Estimated by a model fitted to DFT

ML-predicted r2SCAN+rVV10 run on Zn(0001)/Ca-ended CaTiO3(010) (orthorhombic perovskite structure) (remark: this method failed a lab check: a work of adhesion's change between two substrates) finished: ideal work of separation (W_sep) = 0.75 J/m²
ML-predicted r2SCAN+rVV10 run on P4/mmm SrNb4O6(001) on P-6m2 NbN(10-12) finished: separation work = 2.56 J/m²
ML-predicted r2SCAN+rVV10 run on P-3m1 PtSe2(0001) on R-3m LaCuO2(01-12) (remark: this method failed a lab check: work of separation) finished: separation work = 0.49 J/m²
ML-predicted r2SCAN+rVV10 run on cubic ThP(100) on top of rhombohedral CdCN2(11-20) (remark: this method failed a lab check: work of separation) finished: separation work = 1.08 J/m²
ML-predicted r2SCAN+rVV10 run on cubic Ti3InN(111) on top of rhombohedral CrCl3(0001) (remark: this method failed a lab check: work of separation) finished: separation work = 0.65 J/m²
ML-predicted r2SCAN+rVV10 run on tetragonal AgGaS2(101) on top of cubic SrTiO3(110) finished: separation work = 0.79 J/m²
ML-predicted r2SCAN+rVV10 run on cubic CuI(110) on top of cubic LiAlSi(110) finished: separation work = 1.14 J/m²
ML-predicted r2SCAN+rVV10 run on hexagonal ZrNi3(10-10) on top of orthorhombic Ni3B(010) finished: separation work = 5.24 J/m²
ML-predicted r2SCAN+rVV10 run on cubic YB6(110) on top of cubic BeS(110) (remark: this method failed a lab check: work of separation) finished: separation work = 0.8 J/m²
ML-predicted r2SCAN+rVV10 run on Ag(111)/CeO2(110) (fluorite structure) (remark: this method failed a lab check: a work of adhesion's change between two substrates) finished: ideal work of separation (W_sep) = 0.85 J/m²
ML-predicted r2SCAN+rVV10 run on rhombohedral NiS(11-20) on top of cubic La(111) finished: separation work = 3.35 J/m²
ML-predicted r2SCAN+rVV10 run on Pnma Co2Si(001) on I4/mcm TiSb2(112) finished: separation work = 2.32 J/m²